Ca(111)–B-type pentoxide-structured Nb<sub>2</sub>O<sub>5</sub>(100) interface | ML-r2SCAN+rVV10 with HSE06 band edges | Schottky barrier Φ<sub>n</sub>: 0.30 eV
Ni(001) on SnO(001) (litharge structure) | ML-r2SCAN+rVV10 with HSE06 band edges | Schottky barrier Φ<sub>n</sub>: -0.11 eV
Ru(0001)–wurtzite-structured GaN(11−20) interface | ML-r2SCAN+rVV10 with HSE06 band edges | Schottky barrier Φ<sub>n</sub>: 1.34 eV
Sb(0001)–TiO<sub>2</sub>(101) (anatase type) interface | ML-r2SCAN+rVV10 with HSE06 band edges | Schottky barrier Φ<sub>n</sub>: 0.30 eV